Estimates, from a fitted model

For each compound: ML-estimated energy gap [electron volts]; ML-estimated room-temperature thermal conductivity [W m⁻¹ K⁻¹]; ML-estimated average atomic volume [Å³ per atom]; ML-estimated Debye temperature [K]
NaNbSe₂S₇: 1.68, 1.2, 23.5, 210
ZnGeInN₃: 2.14, 17, 12.71, 490
GeTe0.2S0.8: 1.02, 0.8, 22.6, 240
V₄.₇₄Ta₀.₀₃Te₄: 0.04, 3.4, 20.4, 250
CsPbI₂.₃₄Br₀.₆₆: 1.97, 0.24, 44.3, 110
BaHf₀.₆Zr₀.₄O₃: 4.84, 5.4, 14.65, 500
Cu1.97Co0.03O: 2.29, 4.6, 12.84, 180
Zn0.03Cd0.97S: 2.45, 9, 24.9, 220